Machine-learning estimates, not calculations

Crystal & Symmetry & Case & Theory & Binding energy (Fermi level at the conduction band minimum, positive if bound) [eV] \\
\hline
HfO2 & Pca21 & interstitial F next to interstitial Na & ML-estimated HSE06 & 0.38 \\